ML estimates for known or invented materials

Q: What does ML-r²SCAN give for Zr3TiCa2Rh2 [P3m1]?
A: The density of electronic states at εF is 0.88 per eV per atom.

Task: estimate the ML-r²SCAN result for ZnInGa2 [#11].
Answer: density of electronic states at εF 0.335 per eV per atom